Estimated by a model fitted to DFT

When Pnma Ni2Si(001) on Cmcm ZrSi2(010) is calculated with ML-predicted r2SCAN+rVV10, the work of separation W_sep is 4.24 J m-2.

When Im-3m Ta(110) on P4/mbm Mo3B2(110) is calculated with ML-predicted r2SCAN+rVV10, the work of separation W_sep is 5.69 J m-2.